These calculated values have been blurred a little, so none is exact

Task: estimate the approximate HSE06 result for the Y-on-Hf substitution immediately neighbouring substitutional Y on the Hf site in HfO2 [Pca21] (remark: the host may rearrange around Y_Hf–Y_Hf(+1)).
Answer: E(+1/0) − E_VBM 0.24 eV

Task: estimate the approximate HSE06 result for a complex of hafnium on the aluminum site and a missing aluminum atom in α-Al2O3.
Answer: transition level above valence band (+1/0) 0.88 eV